Surrogate-model predictions

Crystal; Functional; Work of separation W_sep [J m-2]
Pm-3m ScRh3(100) on R-3m Bi(0001); ML-estimated r2SCAN+rVV10; 2.28